All values below are estimates from a machine-learned model of what the named method would give, not calculations or measurements. Some random noise has been added.

We report the ML-predicted HSE06 binding energy (positive if they attract) (between neutral defects) for the (V(W)–Si(S)) defect complex in tungstenite (WS2) (P6_3/mmc, hexagonal) as about 1.9 eV.
This section concerns Sc_Mo-V_Mo in molybdenite (molybdenum(IV) sulfide) (P63/mmc), whose binding energy E_b (energy released on pairing) for neutral pair from neutral constituents in ML-predicted HSE06 is 0.1 eV.
The ML-predicted HSE06 prediction for the pairing energy (isolated neutral defects minus neutral pair, positive if bound) of ML WSe2 containing the As_Se substitutional defect and one fluorine atom adsorbed on the sheet as nearest neighbours is 2.5 eV.
ML-predicted HSE06 puts the binding energy (positive if they attract) (between neutral defects) for an aluminum–carbon defect pair (Al_i–C_N) in AlN (aluminum nitride) at about 5.0 eV.
The short answer is that the ML-predicted HSE06 pair binding energy (neutral defects, positive = bound) for a C–Zn defect pair (Cᵢ–Zn_In) in cubic In₂O₃ is 2.0 eV.
The entry for the Ta–Cr complex (Ta_i–Cr_Ga) in GaN records the ML-predicted HSE06 binding energy Eb (neutral pair from neutral constituents, positive = bound) as about 2.43 eV.
